According to ML-r2SCAN, a (001)-oriented orthorhombic Zr2MgSi4 surface (space group Cmcm) has a tensile surface stress averaged over directions of 0.92 N/m.
According to ML-r2SCAN, a (103)-oriented tetragonal Ba3Fe2O6 surface (space group I4/mmm) has a tensile surface stress averaged over directions of 1.02 N/m.
At the ML-r2SCAN level, a (001)-oriented monoclinic LuPO4 surface (space group C2) shows a tensile surface stress averaged over directions of 1.60 N/m.
According to ML-r2SCAN, a (012)-oriented monoclinic Na6SbP4PdAu3 surface (space group Pm) has a tensile surface stress averaged over directions of 0.23 N/m.
According to ML-r2SCAN, a (110)-oriented triclinic K6S surface (space group P-1) has a tensile surface stress averaged over directions of -0.01 N/m.
At the ML-r²SCAN+rVV10 level, a (10-11)-oriented trigonal Sn5P2Te8 surface (space group P-3m1) shows a tensile surface stress averaged over directions of 0.13 N/m.
At the ML-r²SCAN+U level, a (001)-oriented monoclinic BaSrFeF7 surface (space group P2/c) shows a tensile surface stress averaged over directions of 0.51 N/m.
At the ML-r2SCAN level, the (01-15) surface of Ti13Co3B2Sb4C2 (space group R-3m) shows a tensile surface stress averaged over directions of 1.56 N/m.